Estimates from a network trained on simulations for known or invented materials.

Within ML-r2SCAN+U, cubic ordered Zn2.4Cd3.6CoO8 (No. 225) is found to have a κph,min of 1.17 W m-1 K-1.
Within ML-DFT-r2SCAN, tetragonal CuNi2H3 (No. 139) (remark: probably metallic, and in good metals electrons carry most of the heat) is found to have a κph,min of 1.70 W m-1 K-1.
rhombohedral ZrLa3Ag3S8 (No. 166) was studied in ML-DFT-r2SCAN, where its κph,min equals 0.492 W m-1 K-1.
orthorhombic AlNa3F6 (No. 33) was studied in ML-DFT-r2SCAN, where its κph,min equals 1.25 W m-1 K-1.